Machine-learning estimates, not calculations

ML-estimated r2SCAN+rVV10 predicts that an iron diarsenide (101)/tetragonal lead titanate (210) stack has a work of separation per unit area of 1.15 J/m2. ML-estimated r2SCAN+rVV10 gives N-terminated tantalum nitride (101̄2) (tungsten carbide type) with a rhenium(0001) overlayer (remark: this method has passed no lab check, and failed one on pairs that react) an interface separation energy of 3.14 J/m2. ML-estimated r2SCAN+rVV10 gives a scandium diboride (101̄1)/Ta₂Se(001) stack a work of separation per unit area of 0.89 J/m2. ML-estimated r2SCAN+rVV10 gives a Ta₂Se₃(101̄)/diiron boride (001) stack a work of separation per unit area of 1.66 J/m2. ML-estimated r2SCAN+rVV10 gives Pm-3m LaCd(100) on Fm-3m RbF(100) (remark: this method failed a lab check: work of separation) a work of separation per unit area of 0.75 J/m2. ML-estimated r2SCAN+rVV10 predicts that a HoRh(110)/scandium(III) telluride (001) stack (remark: this method failed a lab check: work of separation) has a work of separation per unit area of 1.52 J/m2. ML-estimated r2SCAN+rVV10 gives a platinum(111)/rubidium hexachlorostannate (110) stack (remark: this method failed a lab check: work of separation) a work of separation per unit area of 0.49 J/m2. ML-estimated r2SCAN+rVV10 predicts that a hafnium disilicide (001)/antimony(0001) stack has a work of separation per unit area of 0.77 J/m2.